{"formula": "SrSn(SO4)2", "sg": "P-3m1", "xc": "ML-r²SCAN", "electron effective mass [m0]": 1.0}
{"formula": "CrInTeO₆", "sg": "P3̄1c", "xc": "ML-r2SCAN+U", "electron effective mass [m0]": 0.3}
{"formula": "PaAlPt₂O₆", "sg": "P1", "xc": "ML-r2SCAN+U", "electron effective mass [m0]": 4}
{"formula": "CaMgCu4P8", "sg": "Fddd", "xc": "ML-r2SCAN+rVV10", "electron effective mass [m0]": 0.4}
{"formula": "CaZrHg2O2F6", "sg": "P-3m1", "xc": "ML-r2SCAN+rVV10", "electron effective mass [m0]": 0.6}
{"formula": "RuNbNp₂K₅O₁₂", "sg": "P4̄", "xc": "ML-r²SCAN", "electron effective mass [m0]": 5}
{"formula": "TaK₃O₄", "sg": "Pnma", "xc": "ML-r2SCAN+rVV10", "electron effective mass [m0]": 0.6}
{"formula": "CoNiMg₃₀O₃₂", "sg": "P4/mmm", "xc": "ML-r2SCAN+U", "electron effective mass [m0]": 42}
{"formula": "RaCoOsO6", "sg": "C2", "xc": "ML-r2SCAN+U", "electron effective mass [m0]": 5}
{"formula": "Ca₂MnB₂O₆", "sg": "P1̄", "xc": "ML-r2SCAN+U", "electron effective mass [m0]": 0.6}
{"formula": "Li₂Na₃KB₂N₄", "sg": "C2/m", "xc": "ML-r²SCAN", "electron effective mass [m0]": 0.5}
{"formula": "NpOBr₂", "sg": "Cm", "xc": "ML-r2SCAN+rVV10", "electron effective mass [m0]": 10}